Estimated by a model fitted to DFT

crystal	functional	remark	W_sep [J m⁻²]
Fm-3m SnF3(110) on R-3m RbErS2(10-14)	estimated r²SCAN+rVV10	-	0.6
tetragonal IrO₂(110) with a hexagonal YB₂(101̄0) overlayer	estimated r²SCAN+rVV10	-	5
orthorhombic HfSi(001) with an orthorhombic CaAg(111) overlayer	estimated r²SCAN+rVV10	-	1.8
Ce(001)/OsO₂(110)	estimated r²SCAN+rVV10	this method has passed no lab check, and failed one on pairs that react	5.3